Machine-learning estimates, not calculations

Ag(111) deposited on B-ended ScB2(0001) (aluminium diboride type) | surrogate r2SCAN+rVV10 (remark: this method has passed no lab check, and failed one on pairs that react) | interfacial work of separation: 2.9 J/m^2
Pb(001) on TiAl-ended Ti3AlN(001) (antiperovskite structure) | surrogate r2SCAN+rVV10 (remark: this method has passed no lab check, and failed one on pairs that react) | interfacial work of separation: 1.5 J/m^2
Pnma Ru2Si(001) on Pm-3n Nb3Pt(100) | surrogate r2SCAN+rVV10 | interfacial work of separation: 4.6 J/m^2
Mo2C(010)/GdAlO3(001) interface | surrogate r2SCAN+rVV10 (remark: this method failed a lab check: work of separation) | interfacial work of separation: 2.4 J/m^2
Im-3m Cr(100) on R-3m RbLuSe2(10-14) | surrogate r2SCAN+rVV10 (remark: this method failed a lab check: work of separation) | interfacial work of separation: 0.9 J/m^2
HfMo2(110)/Cu2SiS3(010) interface | surrogate r2SCAN+rVV10 (remark: this method failed a lab check: work of separation) | interfacial work of separation: 3.4 J/m^2
AgScO2(0001)/PdP2O6(210) interface | surrogate r2SCAN+rVV10 | interfacial work of separation: 0.9 J/m^2
Pbcn W2C(101) on P-3m1 PdTe2(0001) | surrogate r2SCAN+rVV10 | interfacial work of separation: 2.6 J/m^2